BaNiPuO₆ (P2₁/c) by ML-r2SCAN+U and HSE06 → highest polar longitudinal frequency 778 cm-1
RhSiSe (P2₁/c) by ML-r²SCAN → highest polar longitudinal frequency 448 cm-1
NaDyHfS₄ (R3) by ML-PBEsol+U → highest polar longitudinal frequency 350 cm-1
CdNd2O4 (Pnma) by ML-r2SCAN+U and HSE06 → highest polar longitudinal frequency 636 cm-1
C₂H₅BrN₆PbS (P2₁/c) by ML-r2SCAN+rVV10 and r2SCAN → highest polar longitudinal frequency 3628 cm-1
Ag₂CdSiSe₄ (Pmn2₁) by ML-r²SCAN → highest polar longitudinal frequency 428 cm-1
Mg3Si4NiO12 (Cmmm) by ML-r²SCAN → highest polar longitudinal frequency 1084 cm-1
Si₅Se₆S₄ (I4̄) by ML-r2SCAN and HSE06 → highest polar longitudinal frequency 583 cm-1